Estimates for ideal, clean interfaces

LaCu₂(101̄0) (P6/mmm)/AuSn(0001) (P6₃/mmc) junction; estimated r²SCAN+rVV10; ideal work of separation: 3.09 J/m^2